ML estimates for possibly hypothetical materials

compound	method	remark	result
InxAl1−xSb (x = 0.125)/gallium arsenide (substrate: GaAs(110))	ML-HSE06+SOC	this method failed a lab check	conduction band offset ΔEc (positive if lower in In0.125Al0.875Sb) 0.3 eV
InxGa1−xAs (x = 0.5)/Zn0.75Mg0.25S0.25Se0.75 (substrate: InP(110))	ML-HSE06+SOC	this method failed a lab check	conduction band offset ΔEc (positive if lower in In0.5Ga0.5As) 0.5 eV
In0.75Ga0.25As0.4375P0.5625/In0.3125Ga0.6875As0.6875Sb0.3125 (substrate: InP(001))	ML-HSE06+SOC	this method failed a lab check	conduction band offset ΔEc (positive if lower in In0.75Ga0.25As0.4375P0.5625) 0.0 eV
cadmium selenide/MgSe1−xTex (x = 0.6875) (substrate: InAs(001))	ML-HSE06+SOC	this method failed a lab check	conduction band offset ΔEc (positive if lower in CdSe) 1.5 eV
InxGa1−xAs (x = 0.5625)/InAs1−xPx (x = 0.375) (substrate: InAs(001))	ML-HSE06+SOC	this method failed a lab check	conduction band offset ΔEc (positive if lower in In0.5625Ga0.4375As) 0.1 eV
AlxGa1−xP (x = 0.25)/AlxGa1−xP (x = 0.5625) (substrate: Ge(110))	ML-HSE06+SOC	this method failed a lab check	conduction band offset ΔEc (positive if lower in Al0.25Ga0.75P) -0.1 eV
AlxGa1−xP (x = 0.5)/AlxGa1−xP (x = 0.5625) (substrate: AlP(110))	ML-HSE06+SOC	this method failed a lab check	conduction band offset ΔEc (positive if lower in Al0.5Ga0.5P) 0.0 eV
ZnxMg1−xSe (x = 0.8125)/Hg0.1875Zn0.8125S0.5Se0.5 (substrate: In0.3125Al0.6875As0.875P0.125(001))	ML-HSE06+SOC	this method failed a lab check	conduction band offset ΔEc (positive if lower in Zn0.8125Mg0.1875Se) -0.4 eV
magnesium oxide/AlxGa1−xN (x = 0.25) (substrate: ZnO(0001))	ML-HSE06+SOC	this method failed a lab check	conduction band offset ΔEc (positive if lower in MgO) -0.8 eV
AlAs1−xSbx (x = 0.625)/In0.8125Al0.1875As0.875Sb0.125 (substrate: GaSb(001))	ML-HSE06+SOC	this method failed a lab check	conduction band offset ΔEc (positive if lower in AlAs0.375Sb0.625) -0.9 eV
InxGa1−xAs (x = 0.4375)/InxAl1−xAs (x = 0.125) (substrate: Ge(110))	ML-HSE06+SOC	this method failed a lab check	conduction band offset ΔEc (positive if lower in In0.4375Ga0.5625As) 0.4 eV
InxAl1−xAs (x = 0.8125)/In0.4375Ga0.5625As0.3125Sb0.6875 (substrate: InP(001))	ML-HSE06+SOC	this method failed a lab check	conduction band offset ΔEc (positive if lower in In0.8125Al0.1875As) 0.3 eV